Crystal	Symmetry	Functional	Onset of direct absorption at 10 per μm [eV]
BiSb3Se6	P2_1/c	ML-r2SCAN shifted to the HSE06 gap+SOC	1.31
CrMoO4F	P4/nmm	ML-r2SCAN+U shifted to the HSE06 gap	4.51
CaH3SeBr3	Cm	ML-r2SCAN+rVV10 shifted to the HSE06 gap	5.60
CsAg2TaS4	Ama2	ML-r2SCAN+rVV10 shifted to the HSE06 gap	3.55
Sr2SnSbAs	P2_1/m	ML-r2SCAN+rVV10 shifted to the HSE06 gap	1.82
CsBa3Br7	C2/m	ML-r2SCAN+rVV10 shifted to the HSE06 gap	6.10
N24H14	P2_1/c	ML-r2SCAN+rVV10 shifted to the HSE06 gap	6.69
Ba2PdV2O8	C2/m	ML-r2SCAN shifted to the HSE06 gap	4.28
C7H6CoN4	C2/c	ML-r2SCAN+rVV10 shifted to the HSE06 gap	4.60
KTlGa2As2O7	Imm2	ML-r2SCAN shifted to the HSE06 gap	5.11
Cs2Bi2PuS6	C2/m	ML-r2SCAN+rVV10 shifted to the HSE06 gap	2.70
C14H16N2O4	Pc	ML-r2SCAN+rVV10 shifted to the HSE06 gap	4.25
C15H15Br2Cu2N3O3	P-1	ML-r2SCAN+rVV10 shifted to the HSE06 gap	2.78
BeAl2Se4	Pnma	ML-r2SCAN+rVV10 shifted to the HSE06 gap	4.18
Gd3UO4Br4	Amm2	ML-r2SCAN+rVV10 shifted to the HSE06 gap	3.49
Lu3GaS6	Cmc2_1	ML-r2SCAN shifted to the HSE06 gap+SOC	3.76
BaMnPoO6	P312	ML-r2SCAN shifted to the HSE06 gap	3.45
Li4AlF7	F-43m	ML-r2SCAN+U shifted to the HSE06 gap	10.46
ordered Ca0.5Ba0.5Br2	Cmmm	ML-r2SCAN shifted to the HSE06 gap+SOC	5.98
Rb2TeBr4	I4/mmm	ML-r2SCAN+rVV10 shifted to the HSE06 gap	3.48
C12H7Br2O7Pr	Cc	ML-r2SCAN+rVV10 shifted to the HSE06 gap	4.25
KBiP2S6	P2_1	ML-r2SCAN shifted to the HSE06 gap	3.51
Na2ZnB6O11	C2/c	ML-r2SCAN shifted to the HSE06 gap	8.09
Zr7MnFe9Cu14O32	C2/m	ML-r2SCAN+U shifted to the HSE06 gap	3.19
NaLuCrO5	P2_1/c	ML-r2SCAN shifted to the HSE06 gap	3.80
SrPtP2O7	Imma	ML-r2SCAN shifted to the HSE06 gap	5.16
KSr2AtO6	R-3	ML-r2SCAN shifted to the HSE06 gap	3.99
Li4CoCl5	C2/m	ML-r2SCAN+rVV10 shifted to the HSE06 gap	5.52
C10H14N8O4Se2	P2_1/c	ML-r2SCAN+rVV10 shifted to the HSE06 gap	4.64
Li2CaTaF8	I-4	ML-r2SCAN shifted to the HSE06 gap	7.14
Cs2USn2S6	C2/m	ML-r2SCAN+rVV10 shifted to the HSE06 gap	1.96
RaZnGeSe4	I4_1/acd	ML-r2SCAN+rVV10 shifted to the HSE06 gap	3.38